Surrogate-model predictions

A Ca_Hf-Nᵢ pair in monoclinic HfO₂ was studied in estimated hybrid DFT (HSE06) (remark: shallow levels aren't counted), where its transition level (3−/5−) above Ev equals 4.14 eV.
Within estimated hybrid DFT (HSE06), vacancy-assisted diffusion of substitutional tungsten on carbon sites in cubic SiC (F-43m, no. 216) (3C, charge state +2) is found to have a migration barrier of 4.95 eV.